Task: estimate the ML-r2SCAN result for orthorhombic Cu6HfRu2Y5Zn3 (Pmmm, No. 47).
Answer: K0 98 GPa

Q: What does ML-r2SCAN+rVV10 give for orthorhombic Al11C3N9ScSm (Pbcn, No. 60)?
A: The K0 is 189 GPa.

Q: What does ML-r2SCAN give for orthorhombic C4CoFe3Nd2 (Immm, No. 71)?
A: The K0 is 159 GPa.

Task: estimate the ML-r2SCAN result for hexagonal GeO3Zr2 (P-62m, No. 189).
Answer: K0 161 GPa

Q: What does ML-r2SCAN give for cubic S3Sc4Se (Pm-3m, No. 221)?
A: The K0 is 103 GPa.

Task: estimate the ML-r2SCAN result for cubic AuIn3Ir4 (Im-3m, No. 229).
Answer: K0 214 GPa

Task: estimate the ML-r2SCAN result for monoclinic Ba5CoN8OsSi2 (P2_1, No. 4).
Answer: K0 85 GPa

Task: estimate the ML-r2SCAN+D4 result for tetragonal I2Mg4Te3 (I-4m2, No. 119).
Answer: K0 21.3 GPa

Q: What does ML-r2SCAN give for YCa2Sb9 (R-3m)?
A: The K0 is 45.7 GPa.

Task: estimate the ML-r2SCAN+rVV10 result for Ba3Ge2O7 (P21/c).
Answer: K0 66 GPa

Task: estimate the ML-r2SCAN+rVV10 result for monoclinic H8N2Se5 (P2_1/c, No. 14).
Answer: K0 18.2 GPa

Task: estimate the ML-r2SCAN result for monoclinic InLuTe3Yb3 (C2, No. 5).
Answer: K0 45.0 GPa

Task: estimate the ML-r2SCAN result for orthorhombic Al4GaP5 (Cmc2_1, No. 36).
Answer: K0 89 GPa

Task: estimate the ML-r2SCAN result for Ta4Nb3Co6 (R-3m).
Answer: K0 210 GPa

Q: What does ML-PBEsol give for MgCuSi2P4 (I-4)?
A: The K0 is 86 GPa.

Q: What does ML-r2SCAN give for trigonal CaClCuO4V (P-3, No. 147)?
A: The K0 is 67 GPa.